Estimates, from a fitted model

Subject: F ML-estimated volume modulus
Hi, the value is 4.13 GPa.
Subject: Ru0.1W0.9B2 (P63/mmc) ML-estimated volume modulus
Hi, the value is 231 GPa.